Output of a DFT surrogate for real and hypothetical materials (not calculations):

At the ML-DFT-HSE06 level, HgInTl₂ScMgBr₁₀ [R-3] shows an estimated band-gap energy of 2.51 eV.